Estimated by a model fitted to DFT

Formula & Space group & Case & Theory & Remark & Result \\
\hline
HfSiO4 & I41/amd & interstitial Mn atom carrying total charge +2, zircon-type & ML-r2SCAN & - & migration barrier 0.45 eV \\
Hf0.5Zr0.5O2 in hafnia's polar orthorhombic form, with Hf and Zr in alternate (001) planes & - & Ag substituting for Hf in the first coordination shell of one Te atom in place of a host O atom & surrogate HSE06 & - & neutral complex dissociation energy 4.13 eV \\
zinc-blende BAs & - & N substituting for As next to substitutional Sr on the B sublattice & ML-estimated HSE06 & - & complex binding energy with E_F at the valence band's top 1.73 eV \\
4H-SiC & - & interstitial H next to interstitial Li & ML-HSE06 & - & complex binding energy, H_i(+1) + Li_i(+1) → H_i–Li_i(+2) 0.1 eV \\
cubic Sc2O3 & - & complex of Se occupying one O site and a single Ni interstitial at nearest-neighbour separation & ML-estimated HSE06 & shallow levels aren't counted & -1/-2 ionization level above the VBM 5.5 eV \\
monoclinic ZrO2 & P21/c & Al occupying one Zr site and the In_Zr substitutional defect on neighbouring sites & surrogate HSE06 & shallow levels aren't counted & energy of the +1/0 transition below the conduction band bottom 4.74 eV \\
Rh & Fm-3m & vacancy-assisted Au on Rh sites (with V_Rh), fcc & estimated r2SCAN & - & migration energy 1.8 eV \\
diamond cubic Si & - & nearest-neighbor pair of an extra, interstitial carbon atom and beryllium on the silicon site & ML-HSE06 & - & pair binding energy for a Fermi level at the conduction band's bottom 0.92 eV \\
zinc-blende GaAs & F-43m & B_Ga-Cl_i pair & ML-estimated HSE06 & - & binding energy with the Fermi level at the valence band's top 0.42 eV \\
wurtzite BeO & - & Re on Be's site next to interstitial Cr & ML-HSE06 & shallow levels aren't counted & -2/-3 ionization level above the VBM 9.05 eV \\
Y2O3 & - & vacancy-assisted Ni on Y sites (with V_Y) in charge state +4, bixbyite & surrogate r2SCAN & - & migration barrier 3.09 eV \\
zinc-blende AlAs & F-43m & nearest-neighbour configuration of one O atom in place of a host As atom and the Al vacancy & ML-estimated HSE06 & - & neutral complex dissociation energy 2.39 eV \\